Estimates only: a machine-learned model predicted what each named method would give, and no value below is a calculation or measurement. Some random noise has been added.

Evaluating the defect binding energy (pair and separate parts all uncharged, positive means bound) for the Se_Si substitutional defect with Ru on the Ge sublattice as its nearest neighbour in SiGe (F-43m) with surrogate HSE06 gives about 1.8 eV.
[surrogate r2SCAN] The relaxed separation work (lower of the values for leaving the impurity on the film or on the substrate) for the Cu(001)/RuB2(110) (ruthenium diboride structure) interface with a sheet density of 1.0e15 Cl atoms per cm² (remark: not checked against measurements) is 0.6 J/m².
For the relaxed adhesion energy (work per area to split the interface, minimized over which surface keeps the impurity) for Ni(111) deposited over C impurities at 6.4e14 cm⁻² on LaInO3(100) (orthorhombic perovskite structure) (remark: not checked against measurements), the surrogate r2SCAN value is 1.0 J/m².
For an overlayer of NiAl(110) on CuAl2-type Ni2B(112) with N at a dose of 3.5e14 cm^-2 at the buried interface (remark: this method has passed no lab check, and failed one on pairs that react), the surrogate r2SCAN+rVV10 relaxed interfacial work of separation is 2.8 J/m².
Question: For an extra W atom between lattice sites with a single Hf atom replacing Al as its nearest neighbour in wurtzite AlN, what is the pair binding strength (energy by which the neutral pair lies below its separate neutral constituents) in surrogate HSE06? Answer: 0.3 eV.
In the surrogate r2SCAN description of an extra N atom between lattice sites placed at the ScPd2Ga (relaxed from COD 1523491)-on-Si(001) interface (remark: an idealized interface), the segregation energy (energy change on moving the dopant from inside the semiconductor to its most stable interface site) is -1.4 eV.
Result for Na at an interstitial site immediately neighbouring a single Ge atom replacing Cd in zinc-blende CdTe (remark: all defects neutral), surrogate HSE06 level, pair binding energy: about 0.63 eV.
The surrogate r2SCAN data give the best-site segregation energy (interface minus semiconductor interior) for the Mg-on-Si substitution at the plane of contact between PtTe2 and Si(110) (remark: an idealized interface) as -2.73 eV.
In the case of the 1NN complex of In occupying one Ti site with Ge at a site normally held by Ti in anatase TiO2, the binding energy (cost of moving the two defects far apart, all species neutral) from surrogate HSE06 is 0.41 eV.
Property: relaxed work of separation (cost per unit area of detaching the film, with the impurity on the more favourable face); system: the CuAu(101)-on-Ti-ended aluminium diboride-type TiB2(0001) interface carrying a sheet density of 6.3e14 S atoms per cm² (remark: not checked against measurements); surrogate r2SCAN value: about 0.25 J/m2.
The surrogate r2SCAN functional places the interfacial segregation energy for interstitial H at the Ge(111) face beneath a layer of La (remark: an idealized interface) at -1.53 eV.
Surrogate HSE06 predicts the binding energy (neutral pair relative to its separate neutral parts, positive if bound) for an added Fe atom on top of the layer adjacent to an extra Cu atom on the monolayer in monolayer MoSe2 to be 0.6 eV.
For the neutral binding energy (referenced to the two isolated neutral defects, positive if pairing is favoured) for a complex of one Be atom in place of a host Mg atom and Ti occupying one Mg site at nearest-neighbour separation in rock-salt MgO, the surrogate HSE06 value is 1.3 eV.
For reference, the surrogate r2SCAN+rVV10 interfacial work of separation for an interface holding 0.50 ML of S between Sn(100) and orthorhombic perovskite-type LaGaO3(120) (remark: this method failed a lab check: a work of adhesion's change between two substrates) is about 0.5 J/m2.
